GaAs/ZnCdS (Zn fraction 0.3125) heterojunction, coherently strained to (001)-oriented GaAs by ML-HSE06 + spin-orbit coupling (remark: this method failed a lab check) => conduction band lineup (second layer measured from the first layer) -0.4 eV
BiGaO3/AgSbO3 heterojunction, coherently strained to (001)-oriented K0.5Ag0.5TaO3 by an ML model of a dielectric-dependent hybrid + spin-orbit coupling (remark: this method failed a lab check) => valence band lineup (first layer measured from the second layer) 0.2 eV
Zn3InPd13Pt17 in P4/mmm by ML-DFT (r2SCAN) => incompressibility 220 GPa
In0.3125Al0.625Ga0.0625As/Al0.625Ga0.375As0.4375Sb0.5625 heterojunction, coherently strained to (110)-oriented Zn0.5625Cd0.4375Te by ML-HSE06 + spin-orbit coupling (remark: this method failed a lab check) => valence band lineup (first layer measured from the second layer) -0.3 eV
La2PtCa2 in C2/m, #12 by ML-DFT (r2SCAN) => formation energy -0.5 eV/atom
Fm-3m LiF(100) on P3121 Te(10-10) by ML-r²SCAN+rVV10 (remark: this method failed a lab check) => work of separation per unit area 0.2 J m-2
La4PdSn3 in Pmm2 by ML-DFT (r2SCAN) => formation energy -0.9 eV/atom
Pt(111)/Ti-terminated Mn5Si3-type Ti5Si3(10−11) interface by ML-r²SCAN+rVV10 (remark: this method failed a lab check) => interface separation energy 5.3 J m-2